Estimates, from a fitted model

# ML-estimated elastic constant c11 [GPa]; ML-estimated θ_D [K]; ML-estimated thermal conductivity [W/(m K)]; ML-estimated enthalpy of formation [eV/atom]; ML-estimated bulk modulus [GPa]
Ca₀.₁₂Mn₂.₄₃Zn₀.₄₃₂₄Cd₀.₀₃₇₆Ge₃B₁.₉₈O₁₂ | 220 530 2.91 -2.2 137
Pb₃MgTa₂O₉ | 165 330 1.46 -2.4 111
LiAlF4 | 127 600 7.0 -3.7 77
Pb₂NiCrO₆ | 111 260 1.56 -1.5 67
Li₂CI₃ | 24.4 140 0.97 -0.66 15.4
MnCrO₂ [R-3m, No. 166] | 217 480 6.5 -2.0 142
Co4V2Se9 | 81 260 1.65 -0.56 59
ClLiO₃ | 52 350 1.71 -0.78 27.4
MoC | 618 760 130 -0.19 351
MnAsRh2 | 246 310 20.3 -0.49 179
NdS₀.₀₈Te₀.₉₂ | 139 190 13.6 -1.8 63
Dy₂Zr₂O₇ | 313 520 1.94 -3.8 169
CsCuF3 | 48.8 230 1.28 -2.4 30.2
lutetium hafnate (Lu₂Hf₂O₇) | 331 440 1.78 -3.8 175
Li₂LaB₂N | 200 530 9.8 -0.72 90
HoMn₄Bi₈ | 79 150 3.81 -0.19 51